ML-r2SCAN+rVV10 with HSE06 band edges predicts that the α-MoB(001)/NaCl-type LiH(100) contact (remark: this method failed a lab check) has an electron barrier height of 1.20 eV.
ML-r2SCAN+rVV10 gives FeV<sub>2</sub>Te<sub>6</sub> (C2/m) a predicted band gap E<sub>g</sub> of 0.00 eV.